Within ML-r2SCAN+rVV10, Si₂N₂O(100)/Ba₂MgWO₆(100) is found to have an interfacial dipole energy of 3.81 eV. TeO₂(101)/CuSbS₂(001) was studied in ML-r2SCAN+rVV10, where its interfacial dipole energy equals -0.37 eV. Within ML-r2SCAN+rVV10, tetragonal YSi₂(001)/Si(110), lattice match 4 is found to have an interfacial dipole energy of -0.35 eV. Within ML-r2SCAN+rVV10, R-3c GaF3(01-12) on P3121 Se(10-10) is found to have an interfacial dipole energy of 1.05 eV. Within ML-r2SCAN+rVV10, V₂B₃(111)/MgGeAs₂(100) is found to have an interfacial dipole energy of 0.27 eV. R-3c NaNO3(10-14) on R-3 YI3(0001) was studied in ML-r2SCAN+rVV10, where its interfacial dipole energy equals 0.12 eV. Within ML-r2SCAN+rVV10, ZnRh₂O₄(110)/ScNbO₄(010) is found to have an interfacial dipole energy of 0.25 eV. P42/nmc ZrO2(001) on F-43m BeS(100) was studied in ML-r2SCAN+rVV10, where its interfacial dipole energy equals -1.00 eV. I4/mmm Ba2HfS4(001) on I-42m Cu2CdSnTe4(001) was studied in ML-r2SCAN+rVV10, where its interfacial dipole energy equals -1.21 eV. Within ML-r2SCAN+rVV10, cubic SrZrO₃(100)/MgTe(101̄0) is found to have an interfacial dipole energy of -2.41 eV. Within ML-r2SCAN+rVV10, NbGa₃(112)/CoSb₃(110) is found to have an interfacial dipole energy of 0.17 eV. Within ML-r2SCAN+rVV10, P63mc CdBr2(0001) on Pnna SnWO4(010) is found to have an interfacial dipole energy of -0.06 eV. Within ML-r2SCAN+rVV10, Na(111)/SrCaSn(100) is found to have an interfacial dipole energy of 0.51 eV. Within ML-r2SCAN+rVV10, Ti₃AlN(100)/SrZn₂P₂(101̄1) is found to have an interfacial dipole energy of 0.86 eV. Within ML-r2SCAN+rVV10, Bi₂SiO₅(100)/Cs₂O(0001) is found to have an interfacial dipole energy of 2.48 eV. Within ML-r2SCAN+rVV10, Fm-3m KBr(110) on Imma Zn2SnO4(001) [spinel (100)] is found to have an interfacial dipole energy of -0.80 eV. Within ML-r2SCAN+rVV10, LaMg₃(111)/CaNb₂O₆(010) is found to have an interfacial dipole energy of -1.01 eV. Si(110)/Ba₂In₂O₅(100) was studied in ML-r2SCAN+rVV10, where its interfacial dipole energy equals 0.88 eV. I-42d CuAlSe2(110) on P21/c Pb2O3(10-1) was studied in ML-r2SCAN+rVV10, where its interfacial dipole energy equals 0.47 eV. Within ML-r2SCAN+rVV10, Ag₂O(110)/NdSF(001) is found to have an interfacial dipole energy of -0.71 eV. Within ML-r2SCAN+rVV10, TaVO₅(100)/Sb₂S₃(100) is found to have an interfacial dipole energy of 0.57 eV. Within ML-r2SCAN+rVV10, MnIr(110)/Si(100), lattice match 2 is found to have an interfacial dipole energy of -0.01 eV. Fd-3m C(111) on F-43m CdS(100) was studied in ML-r2SCAN+rVV10, where its interfacial dipole energy equals -0.45 eV. Bi₂O₂Te(103)/KPrO₂(101̄4) was studied in ML-r2SCAN+rVV10, where its interfacial dipole energy equals 1.66 eV. Within ML-r2SCAN+rVV10, P2/c InTaO4(010) on P63mc AlN(10-10) is found to have an interfacial dipole energy of -0.37 eV. Within ML-r2SCAN+rVV10, P-3m1 La2O3(0001) on R-3m Bi2Te2S(0001) is found to have an interfacial dipole energy of -0.02 eV. NaBr(100)/Si(110) was studied in ML-r2SCAN+rVV10, where its interfacial dipole energy equals -1.41 eV. Fm-3m HfB12(110) on Fm-3m NaCl(100), fit 2 was studied in ML-r2SCAN+rVV10, where its interfacial dipole energy equals 1.25 eV. LaCu₂(0001)/Rb₂HgO₂(001) was studied in ML-r2SCAN+rVV10, where its interfacial dipole energy equals 2.32 eV. Within ML-r2SCAN+rVV10, IrO₂(101)/BaZrO₃(100) is found to have an interfacial dipole energy of 1.33 eV. Fd-3m LaMg2(111) on P63mc AlN(11-20) was studied in ML-r2SCAN+rVV10, where its interfacial dipole energy equals -0.35 eV. Within ML-r2SCAN+rVV10, BeS(111)A/MgTiO₃(0001) is found to have an interfacial dipole energy of 2.35 eV.